Pd2Pu3O8 (space group P2), (100)-oriented surface by ML-r²SCAN => E_ads(F) from r2SCAN -0.02 eV
Ti9Pd2Ca3 (space group Immm), (100)-oriented surface by ML-r²SCAN => work function φ 3.23 eV
Cu3Au(111) on RuO2(110) (rutile structure) by ML-r2SCAN+rVV10 (remark: this method failed a lab check) => ideal work of separation 1.78 J/m2
InSb0.125As0.875/Mg0.5625Cd0.4375Se interface grown on InP(001) by ML-HSE06 + SOC (remark: this method failed a lab check) => conduction band lineup (Cd0.4375Mg0.5625Se measured from InAs0.875Sb0.125) 0.71 eV
Cu25N5Cl3O15F2 (space group P-1) by ML-r²SCAN => bulk modulus B0 81 GPa
Fd-3m ScNi2(100) on R-3m Ge4As2Te7(0001) by ML-r2SCAN+rVV10 (remark: this method failed a lab check) => ideal work of separation 2.33 J/m2
Zn37.4In8.2Mg2.4O52 glass by ML-r2SCAN+rVV10 (remark: a learned potential made the glass) => ΔEf -1.63 eV atom⁻¹
Te19.3Ge8.3Si5.7O66.7 glass by ML-r2SCAN with HSE06's shift (remark: a learned potential made the glass; this method failed a lab check) => estimated band gap energy by the Tauc method 3.83 eV
rhombohedral NaYS2(0001) grown on rhombohedral Bi4Te3(10-11) by ML-r2SCAN+rVV10 (remark: this method failed a lab check) => ideal work of separation 0.32 J/m2
RuK2S (space group R3m) by ML-r2SCAN+rVV10 => shear elastic modulus 7.4 GPa
GeTeSe (space group I212121), at 300 K by ML-r2SCAN+rVV10 => κ_lat without phonon-isotope scattering 1.87 W/(m K)
InAlAs2(110)/TiCu2Al interface by ML-r²SCAN => areal energy density of the interface 0.96 J/m2
Zr2MnSnSe2S4 (space group P2), at 300 K by ML-r2SCAN+rVV10 => κ_lat without phonon-isotope scattering 1.29 W/(m K)
β-Ga1.75Al0.25O3/β-Al0.75In0.5Ga0.75O3 interface grown on β-Al0.5Ga1.5O3(010) by an ML model of a dielectric-dependent hybrid + SOC (remark: this method failed a lab check) => conduction band lineup (β-Al0.75In0.5Ga0.75O3 measured from β-Al0.25Ga1.75O3) -0.36 eV
AuCa4Sb3 (space group Fdd2) by ML-r²SCAN => electron band mass 0.68 m₀
CsCdBr3 (space group Pnma) by ML-r²SCAN => estimated E_gap 3.41 eV